These calculated values have been blurred a little, so none is exact.

Within approximate HSE06 with spin–orbit coupling, the segregation energy with respect to a bulk site for the Sb_Si defect with 1 Ti and 4 Si in its coordination shell at site 5 in plane 1 of the Si/a-Ti0.50Si0.50 junction (wide sample 6) comes to about -0.7 eV.
Checked the approximate r²SCAN (VASP, relaxed) segregation energy with respect to a bulk site for the amorphous Ti0.50(Si,Ge)0.50 contact to Si0.5Ge0.5 with Si replaced by Se at film site 19 (neighbouring atoms 7 Ti, 1 Ge and 1 Si, wide sample 2) and got -2.0 eV.
The predicted segregation energy with respect to a bulk site for sample 1 of the Si/amorphous Ti0.50Si0.50 junction with Si replaced by P at site 1 of the film (neighbour shell of 4 Ti and 1 Si), using approximate r²SCAN (Ansatz, on VASP's structure), is -1.10 eV.
Result for a-Ti0.50Si0.50/Si interface model 14 with Al_Si in plane 4 (site 1, 4 Si in the first shell), approximate r²SCAN (VASP, relaxed) level, segregation energy with respect to a bulk site: about -0.96 eV.
When a-Ni0.50Si0.50/Si interface model 3 with Sb_Si in plane 2 (site 1, 4 Si in the first shell) is treated with approximate r²SCAN (Ansatz, on VASP's structure, k points: 4, spin orbit: False), the segregation energy with respect to a bulk site is -0.6 eV.
Entry for a-Ti0.50Si0.50/Si interface model 17 with Sb_Si in plane 4 (site 1, 4 Si in the first shell): approximate r²SCAN (VASP, relaxed) segregation energy with respect to a bulk site = about -0.27 eV.
Evaluating the segregation energy with respect to a bulk site for Ga for Si in the film (site 5, with 5 Ti and 3 Si as neighbours) at a contact of amorphous Ti0.50Si0.50 on Si, sample 1 with approximate r²SCAN (VASP, relaxed) gives -0.73 eV.
Modelling As replacing Ge at site 1 of an amorphous Ti0.50(Si,Ge)0.50 film in contact with Si0.5Ge0.5 (sample 1, coordination: 1 Ti, 3 Ge, 1 Si) with approximate r²SCAN (VASP, relaxed), one finds that the segregation energy with respect to a bulk site is about -0.32 eV.
Entry for Sn for Si in the film (site 2, with 5 Ti and 2 Si as neighbours) at a contact of amorphous Ti0.50Si0.50 on Si, sample 4: approximate r²SCAN (VASP, relaxed, force limit: 0.01, spin orbit: False) segregation energy with respect to a bulk site = about -0.87 eV.
